Te₈₆Sb₉S₃As₂ glass was studied in ML-r2SCAN+rVV10 (remark: a learned potential made the glass), where its formation energy equals 0.10 eV/atom. S₅₁Si₁₇Ga₁₆As₁₁Se₅ glass was studied in ML-HSE06 (remark: a learned potential made the glass), where its predicted gap without tail states equals 2.76 eV.